Approximate values: calculated results with some random noise added.

Next is Bi_As at the Al0.5Ga0.5As/GaAs(001) interface (0.78 x 10^14 cm^-2), where approximate r2SCAN meta-GGA puts the segregation energy (from the interior of Al0.5Ga0.5As) at about -0.18 eV.
Method: approximate r2SCAN meta-GGA; property: segregation energy (from the interior of Si); structure: Te in place of Si at the interface of GaP on Si(001) (1.69×10¹⁴ per cm²); value: -0.28 eV.
Property: segregation energy (from the interior of Si); system: Bi in place of Ge or Si at the interface of Si0.75Ge0.25 on Si(110) (0.6×10¹⁴ per cm²) (remark: the alloy is an ordered stand-in); approximate r2SCAN meta-GGA value: about 0.01 eV.
With exchange and correlation described by approximate r2SCAN meta-GGA, the segregation energy (from the interior of AlAs) for Si in place of Al or Ga at the interface of AlAs on GaAs(001) (1.56×10¹⁴ per cm²) is about 0.0 eV.
Going by approximate r2SCAN meta-GGA, the segregation energy (from the interior of Al0.25Ga0.75As) for C in place of As at the interface of Al0.25Ga0.75As on GaAs(001) (0.78×10¹⁴ per cm²) should be about 0.0 eV.
The segregation energy (from the interior of InP) for Sc in place of Ga or In at the interface of In0.5Ga0.5As on InP(001) (0.72×10¹⁴ per cm²), according to approximate r2SCAN meta-GGA, is about -0.04 eV.
Approximate r2SCAN meta-GGA | Bi in place of N at the interface of Al0.25Ga0.75N on GaN(0001) (2.85×10¹⁴ per cm²) | segregation energy (from the interior of GaN) | -0.05 eV
The segregation energy (from the interior of Si) for B substituting for Ge or Si at the Ge/Si(111) heterointerface (1.95 x 10^14 cm^-2), according to approximate r2SCAN meta-GGA, is -0.38 eV.
The approximate r2SCAN meta-GGA prediction for the segregation energy (from the interior of Ge) of GaAs on Ge(001) with C incorporated on Ge sites at the interface (1.55 x 10^14 cm^-2) is about -0.43 eV.
As for Li in an interfacial interstitial site of the Si0.5Ge0.5/Si(110) heterostructure (1.19 x 10^14 cm^-2) (remark: the alloy is an ordered stand-in), the segregation energy (from the interior of Si0.5Ge0.5) with approximate HSE06 hybrid DFT comes out at about 0.0 eV.
The segregation energy (from the interior of Ge) for substitutional In on Ge or Si sites at the Ge/Si0.25Ge0.75(001) interface (0.79 x 10^14 cm^-2) (remark: the alloy is an ordered stand-in), according to approximate r2SCAN meta-GGA, is 0.05 eV.
For the segregation energy (from the interior of Si) for Mg substituting for Ge or Si at the Ge/Si(110) heterointerface (0.8 x 10^14 cm^-2), the approximate r2SCAN meta-GGA value is -0.98 eV.
The segregation energy (from the interior of Si0.75Ge0.25) that approximate r2SCAN meta-GGA assigns to Br as an interstitial at the interface of Si on Si0.75Ge0.25(001) (1.66×10¹⁴ per cm²) (remark: the alloy is an ordered stand-in) is about 0.0 eV.
